Estimates, from a fitted model

For each compound: ML-estimated bulk modulus [GPa]; ML-estimated Debye temperature Θ_D [K]
SbSn2 [I4_1/amd, no. 141] = 49.1 199
Fe0.48Ni0.52 = 176 433
BH2O5 = 14.8 336
Mg2CO3 = 101 665
SrGd2Co2O7 = 150 424
Mn3H2O8 = 95 538
CdBr [F-43m, no. 216] = 21.3 132
NdCoAsO0.89F0.11 = 105 332
NbGe10Ru2 = 130 402
Sc6GeTe5 = 64 269
CaHfS3 (calcium hafnium sulfide) = 74 314
B5Ni4 = 243 663
Ag0.6Rb0.4H = 19.7 187
RbCl7O25 = 13.9 222
Sn0.8Ge0.2S = 34.8 223
K3NdGe2O7 = 62 348
Mo3Ni2N0.5C0.5 = 339 497
In4SiC4 = 104 340
Cd3As2S8 = 31.4 216
Cr2SnO4 [Fddd] = 127 416
Mn3.6Cr2.4N5.4 = 182 611
SrGe2Ir2 = 97 282
Er6Al4Si13P18C7 = 93 463
SrMnH9 = 32.3 434